ML estimates

When CdSe/Hg0.0625Zn0.9375Te on CdSe0.875Te0.125(001) is calculated with ML-HSE06 + spin-orbit coupling (remark: this method failed a lab check), the valence-band offset (CdSe minus Hg0.0625Zn0.9375Te) is -0.80 eV.

We ran ML-DFT-r2SCAN on the (101) surface of BaSiP2 (I-42d) and found that its surface energy per unit area is 0.70 J m-2.

We ran ML-r2SCAN with HSE06 band edges on WRh3 on top of InP (001) (remark: this method failed a lab check) and found that its n-type Schottky barrier is 0.44 eV.

When monoclinic Ag2PbInCl8(10-2) (P2/m) is calculated with ML-r2SCAN+rVV10, the E_vac − EF is 6.50 eV.